Learned estimates of DFT results.

ML-r2SCAN+rVV10 run on Ba9Cd3O8S3Se [No. 156] finished: cell volume per atom = 23 Å³ per atom